Neural-network predictions for materials that may not exist.

ML-r2SCAN meta-GGA run on RbBaMg2P4Pt4 (P2/m) finished: B = 71 GPa
ML-r2SCAN meta-GGA run on IrGaN (P4/nmm) finished: B = 228 GPa
ML-r2SCAN+rVV10 run on ReMoSeS3 (Cm) finished: B = 38 GPa
ML-r2SCAN meta-GGA run on La2ZrRh2 (P21/c) finished: B = 76 GPa